Estimated by a model fitted to DFT

ML-estimated r2SCAN+rVV10 predicts that the cubic TmAu(100)/orthorhombic Ca2Sn(100) interface (remark: this method failed a lab check: work of separation) has a work of separation of 1.7 J/m2.